Rough figures, taken from calculations and perturbed at random.

For a ZrGe(110) contact on tetragonal BaTiO₃(110) (remark: this method failed a lab check: a barrier's change between two metals on one substrate), the hole barrier expected from approximate r²SCAN+rVV10 with HSE06 band edges is 3.06 eV.
In approximate r²SCAN with HSE06 band edges, the hole barrier associated with Zr3Si2 on Si(001), with segregated Er (remark: this method failed its lab check; 4f levels left out) is 0.88 eV.
The approximate r²SCAN with hybrid band edges value of the hole barrier for the Al₀.₆P₀.₄O₁.₃₈N₀.₃₅/GaN heterojunction (remark: a learned potential made the glass) is about 0.76 eV.
Method: approximate r²SCAN+rVV10 with HSE06 band edges; property: hole barrier; structure: the ML phosphorene/Mg(0001) interface (remark: this method failed a lab check: a barrier's change between two contacts, against spectra); value: about 1.13 eV.
